Approximate values: calculated results with some random noise added.

In approximate HSE06 + spin-orbit coupling, the ΔEc (AlAs0.625P0.375 relative to In0.25Al0.75P) associated with In0.25Al0.75P/AlAs0.625P0.375 on In0.25Al0.75P(001) is about 0.1 eV.
We report the approximate r2SCAN ΔE relative to the closest pair (lowest found, q = +2, d = 4.3 Å) for F on O's site next to Ge on In's site in bixbyite In2O3 (Ia-3) as 0.17 eV.
Applied to Si-site P at the junction of amorphous Ti0.50Si0.50 with Si (sample no. 7, layer 2, site no. 2, local environment: 1 Ti, 4 Si), approximate r2SCAN (Ansatz, unrelaxed, k points: 4) gives the shift in the Schottky barrier for electrons as -0.24 eV.
In approximate r2SCAN with hybrid band edges, the VBO (barrier for holes) associated with amorphous Tm0.7Sr0.3O1.35 on GaN (remark: a learned potential made the glass; 4f levels left out) is about 0.51 eV.
For Si-site Sb at the junction of amorphous Pt0.50Si0.50 with Si (sample no. 2, layer 1, site no. 1, local environment: 2 Pt, 2 Si), we find the approximate HSE06 + spin-orbit coupling shift in the Schottky barrier for electrons to be -0.2 eV.
Result for Mo0.5W0.5Te2 on InSe (remark: this method failed a lab check: barrier for holes), approximate r2SCAN+rVV10 with HSE06 band edges level, ΔEv (InSe relative to Mo0.5W0.5Te2): -1.4 eV.
For reference, the approximate r2SCAN metastable double donor level (2+/+) above Ev for Si on Sb's site next to a vacancy of Sb in zinc-blende GaSb (F-43m) (remark: Si_Sb–v_Sb can rearrange into a lower defect) is 0.29 eV.
For the highest saddle-point energy for solute jumps for germanium-vacancy-assisted migration of germanium-site silicon in germanium oxide (P42/mnm, #136, rutile, charge state -4), the approximate HSE06 value is 2.1 eV.
Density functional theory with approximate HSE06 puts the Eb (> 0 is attractive) for neutral defects for an oxygen-on-nitrogen antisite defect complexed with a nitrogen-on-oxygen antisite defect in disilicon dinitride oxide (Cmc21, #36) at about 3.61 eV.
For the transition level (0/2-) above Ev of tin substituting for hafnium complexed with tin substituting for hafnium in monoclinic hafnium dioxide (P21/c, #14), approximate HSE06 yields 4.2 eV.
